Estimated by a model fitted to DFT

crystal & functional & remark & work of separation [J/m²] \\
\hline
hexagonal MoS2(0001)/Ba2MgWO6(111) & ML-r2SCAN+rVV10 & - & 0.51 \\
YPt3(100)/NiSb(0001) & ML-r2SCAN+rVV10 & - & 3.53 \\
Mg2Ge(111)/Ga4GeO8(20-1) & ML-r2SCAN+rVV10 & - & 0.99 \\
I4/mcm V5Si3(100) on Pm-3m LaCd(110) & ML-r2SCAN+rVV10 & - & 2.74 \\
Ag(111)/InF3(11-20) & ML-r2SCAN+rVV10 & this method failed a lab check: work of separation & 0.57 \\
FePt(100)/SrBi2Ta2O9(100) & ML-r2SCAN+rVV10 & this method failed a lab check: work of separation & 2.32 \\
VTc(110)/hexagonal BN(0001) & ML-r2SCAN+rVV10 & this method failed a lab check: work of separation & 0.46 \\
Ni3Si(111)/AuSn(0001) & ML-r2SCAN+rVV10 & - & 2.71 \\
SrZn2P2(0001)/K2SnCl6(111) & ML-r2SCAN+rVV10 & - & 0.4 \\
Ni2Si(100)/TmTl(110) & ML-r2SCAN+rVV10 & - & 3.13 \\
HfIr3(100)/Cs2TeBr6(100) & ML-r2SCAN+rVV10 & this method failed a lab check: work of separation & 0.53 \\
Rh2P(100)/WC(10-10) & ML-r2SCAN+rVV10 & - & 5.09 \\
Pt2Si(101)/PtS2(0001) & ML-r2SCAN+rVV10 & this method failed a lab check: work of separation & 0.92 \\
Ni3P(101)/OsAl2(101) & ML-r2SCAN+rVV10 & this method failed a lab check: work of separation & 4.06 \\
Xe(110)/WS2(0001) & ML-r2SCAN+rVV10 & - & 0.12 \\
Pm-3m SrTiO3(110) on F-43m GaN(110) & ML-r2SCAN+rVV10 & - & 1.67 \\
CrB4(100)/cubic CdS(110) & ML-r2SCAN+rVV10 & this method failed a lab check: work of separation & 2.1 \\
NaHF2(01-12)/MgSe(100) & ML-r2SCAN+rVV10 & - & 0.45 \\
hexagonal YSi2(10-11)/B6As(01-12) & ML-r2SCAN+rVV10 & this method failed a lab check: work of separation & 2.01 \\
Cmcm NiB(010) on Pm-3m ThRh3(100) & ML-r2SCAN+rVV10 & - & 5.16 \\
Ni3Ge(100)/Hf3Ge2(110) & ML-r2SCAN+rVV10 & - & 5.2 \\
Pd4S(100)/MnPd(101) & ML-r2SCAN+rVV10 & - & 3.34 \\
PdTe2(0001)/A15 W(111) & ML-r2SCAN+rVV10 & - & 3.4 \\
R-3m Bi(01-12) on C2/c BiO2(11-1) & ML-r2SCAN+rVV10 & this method failed a lab check: work of separation & 1.01 \\
K(100)/ZnGeP2(100) & ML-r2SCAN+rVV10 & this method failed a lab check: work of separation & 1.17 \\
TiW(111) [bcc (111)]/TaRu(101) & ML-r2SCAN+rVV10 & - & 4.35 \\
PtIn2(111)/Ta5N6(0001) & ML-r2SCAN+rVV10 & - & 2.24 \\
RuAl(110)/Li3P(0001) & ML-r2SCAN+rVV10 & this method failed a lab check: work of separation & 1.45 \\
SiO2(101) (I-42d)/CaCO3(0001) & ML-r2SCAN+rVV10 & - & 2.21 \\
Ba(110) bonded to Ta-terminated Ta2B(001) & ML-r2SCAN+rVV10 & this method has passed no lab check, and failed one on pairs that react & 1.91 \\
Hf(0001) bonded to baddeleyite-structured HfO2(001) & ML-r2SCAN+rVV10 & this method failed a lab check: a work of adhesion's change between two substrates & 2.63 \\
Ga(010) bonded to ZrC(110) & ML-r2SCAN+rVV10 & this method has passed no lab check, and failed one on pairs that react & 3.39 \\